Machine-learning estimates, not calculations

Q: What does estimated HSE06 give for La on Zr's site next to Zn on Zr's site in monoclinic ZrO2 [P21/c]?
A: The defect-pair binding energy for La_Zr(0) + Zn_Zr(+1) → La_Zr–Zn_Zr(+1) is 1.23 eV.

Task: estimate the surrogate HSE06 result for the Y_In-V_In pair in cubic In2O3.
Answer: binding energy associated with Y_In(0) + v_In(+2) → Y_In–v_In(+2) 0.37 eV

Task: estimate the ML-predicted HSE06 result for interstitial F beside a S atom occupying a Si site in diamond cubic Si [Fd-3m].
Answer: binding energy associated with S_Si(0) + F_i(+1) → S_Si–F_i(+1) 1.86 eV

Q: What does ML-HSE06 give for the Cu interstitial with an extra C atom between lattice sites as its nearest neighbour in 4H-SiC [P63mc]?
A: The pair binding energy at total charge 0 is 1.9 eV.

Task: estimate the ML-HSE06 result for Al at a site normally held by Hf next to a single Cu interstitial in HfZrO4 [Pc] (an ordered alloy).
Answer: binding energy when E_F lies at the host's own trapped hole's level 0.72 eV

Q: What does ML-estimated HSE06 give for the nearest-neighbour configuration of one Cu atom in an interstitial position and a single F interstitial in wurtzite GaN?
A: The binding energy (positive if they attract) (Fermi level at mid-gap) is 0.92 eV.

Task: estimate the ML-estimated HSE06 result for a complex of the Na_i defect and Mn at an interstitial site at nearest-neighbour separation in C [Fd-3m].
Answer: neutral binding energy 2.55 eV

Q: What does ML-HSE06 give for substitutional S on the O sublattice paired with a Sc_Hf substitution in HfO2 [Pca21]?
A: The binding energy (positive if they attract) (Fermi level at the conduction band's bottom) is 0.1 eV.

Task: estimate the ML-estimated HSE06 result for carbon replacing an aluminum atom beside beryllium substituting for aluminum in rhombohedral LaAlO3.
Answer: energy gain upon Be_Al(+1) + C_Al(+2) → Be_Al–C_Al(+3) 0.4 eV

Task: estimate the estimated HSE06 result for Zr at a Sc site beside Sb replacing a Sc atom in bixbyite Sc2O3.
Answer: reaction energy gain for Sb_Sc(+2) + Zr_Sc(+1) → Sb_Sc–Zr_Sc(+3) -0.38 eV

Task: estimate the ML-estimated HSE result for a defect pair of vanadium at an interstitial site and a substitutional P dopant in diamond-cubic Ge [Fd-3m].
Answer: binding energy of the complex (P_Ge (q = +1) + vanadium_i (q = 0) → (P_Ge-vanadium_i) (q = +1), isolated defects minus complex) 0.25 eV

Q: What does ML-predicted HSE06 give for C on O's site next to Re on Ga's site in monoclinic Ga2O3?
A: The complex binding energy with E_F at the conduction band's bottom is 1.17 eV.